Estimated by a model fitted to DFT

- beta-Ga2O3 (space group C2/m), Y on Ga's site next to interstitial Be: ML-predicted HSE06 hybrid DFT pair binding energy (energy cost of separating the pair) for Fermi level at the host's own trapped hole's level 0.09 eV